Crystal & Space group & Case & Theory & Remark & Result \\
\hline
ZrCoBi & Pnma, No. 62 & interstitial Co (Co(i)) diffusion, path: the easiest & ML-r²SCAN on a learned potential's paths & - & E_m 1.02 eV \\
a-Se35Ge30Te18Si17 & - & - & ML-r²SCAN & a learned potential made the glass & static k value 14.4 \\
a-Al2O3-SiO2 (41.8 mol% Al2O3, balance SiO2) & - & - & ML-r²SCAN & a learned potential made the glass & estimated electronic gap counting tail states 4.46 eV \\
Cu6SnGeWSe9 & P-1, No. 2 & W-on-Sn antisite & ML-HSE & further charges may be stable & charge-state transition level (+/0) referenced to the VBM 0.49 eV \\